{"compound": "orthorhombic CdCu2Se2SiTe2", "space_group": "Fmm2", "method": "ML-r²SCAN+rVV10", "remark": "without LO-TO splitting", "highest optical phonon frequency at Γ [1/cm]": 380}